Estimates from a network trained on simulations for real and hypothetical materials (not calculations):

Calculations on CaZn2O3 (Cc) with ML-DFT (r2SCAN) yield an effective hole mass of 2.9 m_0.
Calculations on a Hᵢ center in Ag₂HgGeTeS₃ (Cm) with an ML model of the study of a defect (r2SCAN+rVV10, against HSE06's band edges) (remark: further charges may be stable) yield a formation energy of the defect with the Fermi level at mid-gap, under growth conditions that favour it of 0.9 eV.
Calculations on the tantalum vanadium telluride Ta₂VTe₄ (P2/m) with ML-DFT (r2SCAN) yield a compression modulus of 63 GPa.
Calculations on the scandium zirconium selenide ScZrSe₃ (P6̄c2) with ML-r2SCAN+rVV10 yield a bare plasma frequency ω_pl of 2.5 eV.
With ML-hybrid DFT (HSE06), we obtain for melt-quenched amorphous Mg₀.₅₇Si₀.₄₃O₀.₇₃N₀.₄₆₇ (remark: a learned potential made the glass) a predicted electronic band gap taking tail states into account of 3.9 eV.
With ML-r2SCAN+rVV10 with HSE06 band edges, we obtain for I4/mmm In(001) on R-3c InF3(0001) (remark: this method failed a lab check) a Schottky barrier height for electrons of 0.8 eV.
Calculations on the copper aluminum tin arsenide CuAl₂Sn₂As₅ (P3̄1m) with ML-r2SCAN+rVV10 yield a compression modulus of 64 GPa.
With ML-HSE06 + spin-orbit coupling, we obtain for the Cd₀.₅Mg₀.₅Se₀.₇₅Te₀.₂₅/In₀.₄₃₇₅Al₀.₅₆₂₅As₀.₅P₀.₅ heterojunction, (001) orientation, at the in-plane lattice constant of ZnTe (remark: this method failed a lab check) a valence band offset (Cd₀.₅Mg₀.₅Se₀.₇₅Te₀.₂₅ relative to In₀.₄₃₇₅Al₀.₅₆₂₅As₀.₅P₀.₅) of -0.6 eV.
With ML-hybrid DFT (HSE06), we obtain for an As_S center in silver tantalum sulfide Ag₃TaS₄ (P4̄3m) (remark: further charges may be stable) a (-/0) charge transition level above the VBM of 1.1 eV.
Calculations on a (101)-oriented FeCo₄SiNb₂ surface (I4/mcm) with ML-DFT (r2SCAN) yield a vacuum work function of 4.3 eV.
With ML-DFT (r2SCAN), we obtain for Y3Ta2Al2Cu2O15 (P21) an E_f of -3.0 eV/atom.
Calculations on melt-quenched amorphous (ZrO₂)₀.₆₃(BaO)₀.₃₇ with ML-r2SCAN+rVV10 (remark: a learned potential made the glass) yield a material density of 5.3 g/cm3.
Calculations on a B_O center in zinc orthosilicate phase II (at the allowed chemical potentials that minimize its formation energy) with ML-r2SCAN with HSE06 band edges (remark: further charges may be stable) yield an energy of defect formation with the Fermi level at the gap centre of 3.9 eV.
With ML-DFT (r2SCAN), we obtain for Ag2Ge2Sb2Se5Te (Pc) an E_f of -0.2 eV/atom.
Calculations on the radium palladium niobium oxide Ra₄Pd₃NbO₁₂ (R3̄m) with ML-DFT (r2SCAN) yield a predicted band gap of 0.0 eV.
Calculations on Sc on ZnO(0001) with ML-DFT (r2SCAN) yield an energy per unit interface area of -7.1 J/m^2.
With ML-r2SCAN+rVV10, we obtain for melt-quenched amorphous Pb₈Si₃₅Te₅₇ (remark: a learned potential made the glass) a material density of 4.6 g/cm3.
With ML-DFT (r2SCAN), we obtain for Li₂CuVSe₂O₂ (Pmm2) an E_f of -1.6 eV/atom.
With ML-DFT (r2SCAN), we obtain for Rh₃SB₂ (Pm) a compression modulus of 202 GPa.
Calculations on maldonite (Au₂Bi) with ML-r2SCAN+D4 yield a compression modulus of 115 GPa.
Calculations on NbCdSnHgF₁₁ (P3̄m1) (absolute temperature 300 K) with ML-DFT (r2SCAN) yield an isotope-pure lattice thermal conductivity (LTC) of 0.6 W m-1 K-1.
With ML-r2SCAN+U, we obtain for C4H14Br2N2NiO6 (P21/c) a compression modulus of 21 GPa.
With ML-r2SCAN with HSE06 band edges, we obtain for the LaTe/AlGaN₂(101̄0) interface (remark: this method failed a lab check) a Schottky barrier height for electrons of 1.5 eV.
Calculations on a (11̄1)-oriented surface of scandium zirconium tantalum nitride Sc₂ZrTaN₅ (P1̄) with ML-DFT-PBEsol yield an ionization energy of 4.5 eV.
Calculations on NaNdTi2O6 (Pmc21) with ML-r2SCAN+rVV10 yield an E_f of -3.4 eV/atom.
With ML-r2SCAN+rVV10, we obtain for a dilute Cr solute in Ni (P63/mmc) an enthalpy of solution from the pure element of 0.1 eV.
Calculations on the lithium tantalum oxide Li₅TaO₅ (C2/m) with ML-r2SCANh yield a static dielectric constant of 20.
Calculations on a (010)-oriented Hf₄SiGeC₃ surface (Imm2) with ML-DFT (r2SCAN) yield a r²SCAN adsorption energy of O of -1.3 eV.
With ML-r2SCAN+rVV10 with HSE06 band edges, we obtain for Re(0001) on SiC(11−20) (4H structure) a Schottky barrier height for electrons of 1.5 eV.
Calculations on the thallium chromium selenide TlCr₃Se₅ (C2/m) with ML-r2SCAN+rVV10 yield an isotope-pure κ_ph at T = 300 K, averaged over directions (BTE, r2SCAN) of 1.8 W m-1 K-1.
Calculations on a Pt₃Sn(111) coating on rutile-structured RuO₂(100) with ML-r2SCAN+rVV10 (remark: this method failed a lab check) yield a work of separation of 1.6 J/m^2.
With ML-DFT (r2SCAN), we obtain for a (110)-oriented orthorhombic perovskite calcium iridate surface an E_surf of 1.4 J/m^2.